Properties predicted by machine learning for real and hypothetical materials (not first-principles results).

At the ML-r2SCAN meta-GGA level, Ba3RhIn (Pm) shows a figure of merit ρ$_{0λ}$ of 48.9 ×10⁻¹⁶ Ω m².